Estimates from a network trained on simulations (not first-principles results)

Crystal; Space group; Method; Formation energy [eV atom⁻¹]
orthorhombic CaPt2Si2; Fddd, #70; ML-DFT-r2SCAN; -0.98